Surrogate-model predictions

Q: What does ML-HSE06 give for copper diffusing interstitially in AlAs (q=0)?
A: The migration barrier is 0.42 eV.

Task: estimate the ML-predicted r2SCAN result for manganese diffusing interstitially in OZn (q=+1).
Answer: migration barrier 0.98 eV

Task: estimate the estimated HSE06 result for Cl migration by the interstitial mechanism in MgO (Fm-3m) (rock-salt, charge +1).
Answer: migration barrier 1.53 eV

Q: What does ML-estimated r2SCAN give for V_O-mediated Cl_O diffusion in garnet Al₅O₁₂Y₃ (Ia3̄d, cubic) (q=+1)?
A: The migration barrier is 3.59 eV.

Q: What does estimated r2SCAN give for hafnium diffusing interstitially in rhombohedral FOY (R3̄m, rhombohedral) (q=+4)?
A: The migration barrier is 2.38 eV.

Task: estimate the estimated r2SCAN result for Fe migration by the interstitial mechanism in Si3N4 (P63/m) (β-phase, charge +2).
Answer: migration barrier 0.34 eV

Q: What does ML-r2SCAN give for chromium diffusing interstitially in wurtzite BeO (P6₃mc, hexagonal) (q=+2)?
A: The migration barrier is 1.64 eV.

Q: What does surrogate r2SCAN give for Be migration by the interstitial mechanism in CaF2 (Fm-3m) (fluorite-type, charge +2)?
A: The migration barrier is 0.93 eV.

Q: What does surrogate r2SCAN give for selenium diffusing interstitially in θ-Al₂O₃ (C2/m, monoclinic) (q=0)?
A: The migration barrier is 0.19 eV.

Q: What does surrogate r2SCAN give for V_C-mediated Na_C diffusion in 4H-CSi (P6₃mc, hexagonal) (q=-1)?
A: The migration barrier is 4.97 eV.

Task: estimate the surrogate HSE06 result for arsenic diffusing interstitially in GaN (q=+1).
Answer: migration barrier 1.09 eV

Q: What does estimated HSE06 give for Mo migration by the interstitial mechanism in ZrO2 (P21/c) (monoclinic, charge 0)?
A: The migration barrier is 2.76 eV.